A fitted model's guesses (not first-principles results):

ML-r²SCAN run on crystalline ReTa deposited on a-HfO2, with 4.5 interfacial O atoms per nm² (remark: a learned potential made the glass; this method failed a lab check) finished: effective workfunction Φ_eff = 4.12 eV